# Surrogate-model predictions

Ge18Si46Se36 glass (at.%) was studied in ML-r2SCAN+rVV10 (remark: a learned potential made the glass), where its per-atom formation energy equals -0.08 eV per atom. Within ML-r2SCAN+rVV10, Cs3Lu2Se6Sm (R-3m) is found to have a compression modulus of 40.7 GPa. In2O3–SnO2–WO3 glass (51.5 mol% In2O3, 34.8 mol% SnO2, 13.6 mol% WO3) was studied in ML-r2SCAN+rVV10 (remark: a learned potential made the glass), where its ρ equals 6.87 g/cm3. AgS2Sc (P2_12_12_1) was studied in ML-r²SCAN, where its average electron effective mass equals 1.35 m_e.